1. hexagonal Ba$_2$La$_3$NdZn$_6$Ag$_{12}$ (P6$_3$/mmc): ML-DFT-r2SCAN bare plasma frequency ω$_{pl}$ 3.20 eV